# Learned estimates of DFT results for materials that may not exist

[ML-r2SCAN] Hf1 Li2 Mg1 N4 Zr1 (P21/m): calculated density = 6.3 g/cm3
[ML-r2SCAN] Ba1 Cu4 O17 P4 Zr1 (P4212): calculated density = 4.3 g/cm3
[ML-r²SCAN+U] Ni1 O8 Th1 V2 (P21): calculated density = 5.7 g/cm3
[ML-r²SCAN+rVV10] C8H7CuF3N4O4Se (Cc): calculated density = 2.4 g/cm3